Estimates from a network trained on simulations for known or invented materials:

Crystal & Symmetry & Case & Functional & Remark & Result \\
\hline
rhombohedral B$_{2}$InLuO$_{6}$ & R-3, No. 148 & 300 K & ML-r2SCAN & - & isotope-pure lattice thermal conductivity (LTC) 10.6 W m-1 K-1 \\
2L 1T-Nb$_{2}$CS$_{2}$ & - & - & ML-r²SCAN+rVV10 & this method failed a lab check & energy per unit area required to separate the layers 0.393 J/m² \\
a-Ta$_{2}$O$_{5}$–ZrO$_{2}$–La$_{2}$O$_{3}$ (32.6 mol% Ta$_{2}$O$_{5}$, 51.9 mol% ZrO$_{2}$, 15.6 mol% La$_{2}$O$_{3}$) & - & - & ML-r²SCAN+rVV10 & a learned potential made the glass & mass per unit volume 6.87 g/cm3 \\
rhombohedral CrRu$_{3}$Si$_{4}$ & R3, No. 146 & - & ML-r2SCAN & - & formation enthalpy -0.53 eV atom⁻¹ \\